monoclinic Zn4Ba3Si2 (space group C2/m) by ML-r²SCAN → ZPE 23.6 meV per atom
cubic CuGe2AsPtSe2 (space group P213) by ML-r²SCAN → ZPE 28.5 meV per atom
monoclinic Al4Sb2Te2Se (space group Cm) by ML-r2SCAN+rVV10 → ZPE 34.8 meV per atom
monoclinic La2Ca2O5 (space group C2/m) by ML-r²SCAN → ZPE 48.9 meV per atom
orthorhombic BeBa2TeSe2 (space group Pnma) by ML-r2SCAN+rVV10 → ZPE 28.1 meV per atom
tetragonal PuBa2S6 (space group P42/nmc) by ML-r2SCAN+rVV10 → ZPE 32.3 meV per atom
MgZnTe2 (space group I-42d) by ML-r2SCAN+rVV10 → ZPE 27.0 meV per atom
trigonal Ir4Sr3Si4 (space group P321) by ML-r²SCAN → ZPE 36.5 meV per atom
rhombohedral SnSc2CaO6 (space group R3) by ML-r²SCAN → ZPE 66.4 meV per atom
monoclinic Zr2CdO5 (space group C2) by ML-r²SCAN → ZPE 60.9 meV per atom
tetragonal ThSrP2O8 (space group P42/mbc) by ML-r2SCAN+rVV10 → ZPE 86 meV per atom
Ni(LiO)2(NbO4)2 (space group P21/c) by ML-r2SCAN+U → ZPE 71.2 meV per atom